Estimates from a network trained on simulations for materials that may not exist (not simulated directly).

ML-HSE06 predicts that La on O's site in Sc7O6N3 (P-31m) (remark: further charges may be stable) has a (0/+1) CTL above the VBM of 2.4 eV.
ML-r2SCAN with HSE06 band edges gives an indium monovacancy (V_In) in ZnIn2GeP4 (I-42m, no. 121) (remark: further charges may be stable) a (0/+1) CTL above the VBM of 1.0 eV.
ML-r2SCAN with HSE06 band edges predicts that a hydrogen interstitial (H_i) in Cu2WO4 (P-1, no. 2) (remark: further charges may be stable) has a (0/+1) CTL above the VBM of 1.3 eV.
ML-HSE06 predicts that antisite mercury on the lithium sublattice (Hg_Li) in Li6HfSi3Ag2Hg3S15 (P-1, no. 2) (remark: further charges may be stable) has a (0/+1) CTL above the VBM of 2.3 eV.
ML-HSE06 gives a magnesium-for-yttrium substitution (Mg_Y) in Y2HgSiAs2S2 (C2, no. 5) (remark: further charges may be stable) a (0/+1) CTL above the VBM of 0.1 eV.
ML-DD-RSH-CAM gives antisite phosphorus on the gallium sublattice (P_Ga) in GaP3N6 (P21, no. 4) (remark: further charges may be stable) a (0/+1) CTL above the VBM of 3.1 eV.
ML-r2SCAN+rVV10 with HSE06 band edges predicts that a bromine-for-oxygen substitution (Br_O) in iodosyl sulfate (C2/c, no. 15) (remark: further charges may be stable) has a (0/+1) CTL above the VBM of 1.9 eV.
ML-r2SCAN+rVV10 with HSE06 band edges gives F on S's site in KCuS (Pnma) (remark: further charges may be stable) a (0/+1) CTL above the VBM of 1.5 eV.
ML-HSE06 predicts that a silicon-for-gallium substitution (Si_Ga) in Ga7AlAs8 (F-43m, no. 216) (remark: further charges may be stable) has a (0/+1) CTL above the VBM of 1.5 eV.
ML-HSE06 predicts that a manganese-for-zinc substitution (Mn_Zn) in lithium zinc phosphate (P21/c, no. 14) (remark: further charges may be stable) has a (0/+1) CTL above the VBM of 1.2 eV.
ML-r2SCAN with HSE06 band edges gives a fluorine-for-sulfur substitution (F_S) in scandium(III) sulfide (Fddd, no. 70) (remark: further charges may be stable) a (0/+1) CTL above the VBM of 2.0 eV.
ML-r2SCAN+rVV10 with HSE06 band edges gives a chromium-for-magnesium substitution (Cr_Mg) in Mg2TeSe (Cm, no. 8) (remark: further charges may be stable) a (0/+1) CTL above the VBM of 0.7 eV.
ML-HSE06 gives a native oxygen interstitial (O_i) in WOS (P-6m2, no. 187) (remark: further charges may be stable) a (0/+1) CTL above the VBM of 0.0 eV.
ML-HSE06 predicts that antisite rubidium on the chromium sublattice (Rb_Cr) in Rb2Cr2NpS6 (C2/m, no. 12) (remark: further charges may be stable) has a (0/+1) CTL above the VBM of 0.5 eV.
ML-HSE06 gives a sulfur-for-oxygen substitution (S_O) in CaMg(TiO3)2 (R-3, no. 148) (remark: further charges may be stable) a (0/+1) CTL above the VBM of 1.8 eV.
ML-HSE06 predicts that a selenium-for-antimony substitution (Se_Sb) in YSbO4 (Pnc2, no. 30) (remark: further charges may be stable) has a (0/+1) CTL above the VBM of 2.6 eV.
ML-HSE06 gives Na vacancy in Na2CN2 (R-3m) (remark: further charges may be stable) a (0/+1) CTL above the VBM of 0.1 eV.
ML-HSE06 gives a chromium-for-zinc substitution (Cr_Zn) in zinc orthostannate (Imma, no. 74) (remark: further charges may be stable) a (0/+1) CTL above the VBM of 2.6 eV.
ML-HSE06 predicts that a gadolinium-for-cadmium substitution (Gd_Cd) in cadmium telluride (F-43m, no. 216) (remark: further charges may be stable; 4f levels left out) has a (0/+1) CTL above the VBM of 1.6 eV.
ML-r2SCAN with HSE06 band edges gives a bromine-for-oxygen substitution (Br_O) in post-aragonite barium carbonate (remark: further charges may be stable) a (0/+1) CTL above the VBM of 3.6 eV.
ML-r2SCAN with HSE06 band edges gives a native antimony interstitial (Sb_i) in Cs2HfSb6O18 (P2, no. 3) (remark: further charges may be stable) a (0/+1) CTL above the VBM of 3.6 eV.
ML-HSE06 gives Sn on Ag's site in Ba2Ag6Sn4Se5S8 (P-1) (remark: further charges may be stable) a (0/+1) CTL above the VBM of 1.3 eV.
ML-r2SCAN with HSE06 band edges gives a fluorine-for-sulfur substitution (F_S) in cadmium sulphide (F-43m, no. 216) (remark: further charges may be stable) a (0/+1) CTL above the VBM of 2.1 eV.
ML-r2SCAN with HSE06 band edges gives a thulium-for-zinc substitution (Tm_Zn) in ZnSiAsP (Cc, no. 9) (remark: further charges may be stable; 4f levels left out) a (0/+1) CTL above the VBM of 1.7 eV.
ML-r2SCAN+rVV10 with HSE06 band edges gives a fluorine-for-tellurium substitution (F_Te) in zinc telluride (remark: further charges may be stable) a (0/+1) CTL above the VBM of 1.4 eV.
ML-r2SCAN+rVV10 with HSE06 band edges gives antisite selenium on the arsenic sublattice (Se_As) in Ac3AsSe3 (R3c, no. 161) (remark: further charges may be stable) a (0/+1) CTL above the VBM of 1.6 eV.
ML-DD-RSH-CAM predicts that an indium-for-tin substitution (In_Sn) in Ba2Sn (Pnma, no. 62) (remark: further charges may be stable) has a (0/+1) CTL above the VBM of 0.0 eV.
ML-DD-RSH-CAM predicts that an yttrium-for-barium substitution (Y_Ba) in Ba2CaTeO6 (Fm-3m, no. 225) (remark: further charges may be stable) has a (0/+1) CTL above the VBM of 5.4 eV.
ML-r2SCAN+rVV10 with HSE06 band edges predicts that an iron-for-zinc substitution (Fe_Zn) in Zn2SnSe4 (I-4, no. 82) (remark: further charges may be stable) has a (0/+1) CTL above the VBM of 0.6 eV.
ML-r2SCAN with HSE06 band edges gives interstitial H in Ba6SnNb4O18 (R-3m) (remark: further charges may be stable) a (0/+1) CTL above the VBM of 4.0 eV.
ML-r2SCAN with HSE06 band edges gives Cl on O's site in CaZnSi2O6 (C2/c) (remark: further charges may be stable) a (0/+1) CTL above the VBM of 5.3 eV.